Approximate values: calculated results with some random noise added.

The energy relative to the main interface site (in place of Ge, in the interior of Si0.25Ge0.75) obtained with approximate HSE06 for Bi_Ge or Bi_Si at the Ge/Si0.25Ge0.75(001) heterointerface (areal density 1.59 × 10¹⁴ cm⁻²) (remark: the alloy is an ordered stand-in) is about 0.01 eV.
The table lists the approximate HSE06 energy relative to the main interface site (as an interstitial, in the interior of Si) for Cl_i at the Si/Si0.75Ge0.25(001) heterointerface (areal density 1.66 × 10¹⁴ cm⁻²) (remark: the alloy is an ordered stand-in) as about 0.1 eV.
As for In in place of Ge or Si at the interface of Ge on Si(111) (1.95×10¹⁴ per cm²), the energy relative to the main interface site (in place of Ge, in the first atomic layer of Ge) with approximate HSE06 comes out at about 0.06 eV.
For the energy relative to the main interface site (in place of Si, in the first atomic layer of Si) of In substituting for Si at the interface between GaP and the Si(001) substrate (areal density 1.69 × 10¹⁴ cm⁻²), approximate HSE06 yields 0.00 eV.
The approximate r2SCAN number for the energy relative to the main interface site (in place of Al, in the interior of Al0.25Ga0.75N) of scandium substituted for aluminum or gallium at the interface between Al0.25Ga0.75N and the GaN(0001) substrate (areal density 2.85 × 10¹⁴ cm⁻²) is about 0.11 eV.
For interfacial As-site Te in the In0.5Al0.5As/In0.5Ga0.5As(001) heterostructure (areal density 1.44 × 10¹⁴ cm⁻²), the energy relative to the main interface site (in place of As, in the interior of In0.5Ga0.5As) expected from approximate HSE06 is -0.09 eV.
Approximate HSE06 | substitutional Mn on the Al, Ga or In site at the In0.5Al0.5P/In0.5Ga0.5P(001) heterointerface (areal density 1.55 × 10¹⁴ cm⁻²) | energy relative to the main interface site (in place of Ga, in the interior of In0.5Ga0.5P) | about -0.01 eV
Approximate HSE06 puts the energy relative to the main interface site (in place of Si, in the interior of Si) for substitutional Te on Ge or Si sites at the Si/Si0.75Ge0.25(001) heterointerface (areal density 1.66 × 10¹⁴ cm⁻²) (remark: the alloy is an ordered stand-in) at about 0.02 eV.
Q: What is the approximate r2SCAN energy relative to the main interface site (in place of Si, in the interior of Si) for a substitutional Ga impurity (Ge or Si site) at the Ge-on-Si(001) interface (areal density 1.69 × 10¹⁴ cm⁻²)? A: 0.5 eV.
Entry for N in place of Ge at the interface of GaAs on Ge(110) (1.46×10¹⁴ per cm²): approximate r2SCAN energy relative to the main interface site (in place of Ge, in the second atomic layer of Ge) = about 0.3 eV.
This section concerns interstitial Cu at the Si0.5Ge0.5/Si(110) interface (areal density 1.19 × 10¹⁴ cm⁻²) (remark: the alloy is an ordered stand-in), whose energy relative to the main interface site (as an interstitial, in the interface) in approximate r2SCAN is about -0.03 eV.
The value we adopt for the approximate r2SCAN energy relative to the main interface site (as an interstitial, in the interior of Ge) of O_i at the Ge/Si(111) heterointerface (areal density 1.95 × 10¹⁴ cm⁻²) is 1.33 eV.
Approximate r2SCAN predicts the energy relative to the main interface site (in place of In, in the interior of In0.5Ga0.5As) for cadmium substituted for gallium or indium at the interface between In0.5Ga0.5As and the InP(001) substrate (areal density 1.43 × 10¹⁴ cm⁻²) to be about 0.01 eV.
If approximate r2SCAN is used for boron substituted for aluminum or indium at the interface between In0.5Al0.5As and the InP(001) substrate (areal density 1.43 × 10¹⁴ cm⁻²), the resulting energy relative to the main interface site (in place of Al, in the interior of In0.5Al0.5As) is 0.2 eV.
The approximate HSE06 data give the energy relative to the main interface site (as an interstitial, in the interface) for interstitial Cl at the Si0.5Ge0.5/Si(001) interface (areal density 1.69 × 10¹⁴ cm⁻²) (remark: the alloy is an ordered stand-in) as -0.1 eV.
